Rough figures, taken from calculations and perturbed at random

Compound & System & Theory & Fermi-level-dependent binding energy at the conduction band's bottom [eV] \\
\hline
monoclinic HfO2 & Ba_Hf-H_i complex & approximate HSE06 & 0.1 \\